Learned estimates of DFT results for possibly hypothetical materials

| Formula | Symmetry | Method | Electron band mass [m_e] |
|---|---|---|---|
| orthorhombic Rb5AsS4F2 | No. 38 | ML-r²SCAN+rVV10 | 1.20 |
| hexagonal ReBe3H7 | No. 194 | ML-r²SCAN | 0.88 |
| monoclinic P9H14O6 | No. 4 | ML-r²SCAN+rVV10 | 5.9 |
| C13H24OS2 | P21 | ML-r²SCAN+rVV10 | 5.5 |
| orthorhombic ZnCd2Te3 | No. 62 | ML-r²SCAN+rVV10 | 0.121 |
| orthorhombic C2H3N5O2 | No. 19 | ML-r²SCAN+rVV10 | 12.5 |
| FrNaGeF6 | P312 | ML-r²SCAN | 0.59 |
| monoclinic Pb2Ru2Sn18K4O41F10 | No. 9 | ML-r²SCAN+rVV10 | 0.97 |
| monoclinic Cu2CeCsCl8 | No. 12 | ML-r²SCAN+U+rVV10 | 8.1 |
| monoclinic InLiI4 | No. 14 | ML-r²SCAN+rVV10 | 1.19 |
| monoclinic Sn2HfO6 | No. 7 | ML-r²SCAN | 0.35 |
| Cs2Rb3KBr6 | C2/m | ML-r²SCAN+rVV10 | 0.38 |
| trigonal AgLi4Br5 | No. 156 | ML-r²SCAN | 0.47 |
| tetragonal Na7PN4 | No. 137 | ML-r²SCAN | 0.35 |
| IrBrCl6 | P3 | ML-r²SCAN+rVV10 | 8.6 |
| orthorhombic MgSe2O6Br2 | No. 50 | ML-r²SCAN+rVV10 | 1.11 |
| monoclinic ZnMg2S3 | No. 9 | ML-r²SCAN+rVV10 | 0.266 |
| triclinic SnCs2Ge2S6 | No. 2 | ML-HSE06 with spin-orbit coupling where it matters | 0.97 |
| monoclinic CdDyB5O10 | No. 14 | ML-r²SCAN | 0.70 |
| monoclinic ErLi5O4 | No. 12 | ML-r²SCAN | 0.76 |
| KAg2RhF6 | R-3 | ML-r²SCAN | 0.79 |
| triclinic C18H16FNO2S2 | No. 2 | ML-r²SCAN+rVV10 | 6.9 |
| monoclinic GdICl4 | No. 15 | ML-r²SCAN+rVV10 | 4.7 |
| monoclinic LiH2F2 | No. 12 | ML-r²SCAN+U+rVV10 | 0.87 |